Neural-network predictions for materials that may not exist (not simulated directly).

At the ML-r2SCAN meta-GGA level, W2V2N5 (I41/a) shows a formation energy from the elements of -0.8 eV atom⁻¹.
At the ML-r²SCAN+U level, Ra2SrMoO6 (#87) shows a formation energy from the elements of -2.8 eV atom⁻¹.